Learned estimates of DFT results for materials that may not exist

ML-r²SCAN+rVV10 predicts that amorphous Al49Pd18Ca17Zr16 oxynitride with 15% N (remark: a learned potential made the glass) has a Young modulus of 117 GPa.
ML-r²SCAN+rVV10 predicts that the P2<sub>1</sub>2<sub>1</sub>2 Pd<sub>7</sub>Se<sub>4</sub>(100)/Ia-3 Lu<sub>2</sub>O<sub>3</sub>(110) interface (remark: this method failed a lab check) has a work of separation of 1.3 J/m².
ML-DFT (r2SCAN) predicts that Na<sub>2</sub>Rh<sub>2</sub>NpS<sub>6</sub> (Cm) has an isotopically pure average lattice thermal conductivity at 300 K (r2SCAN, BTE) of 3.2 W m⁻¹ K⁻¹.
ML-r²SCAN+rVV10 predicts that amorphous Ge9Te46Se45 (remark: a learned potential made the glass) has an energy of formation ΔE<sub>f</sub> of 0.0 eV atom⁻¹.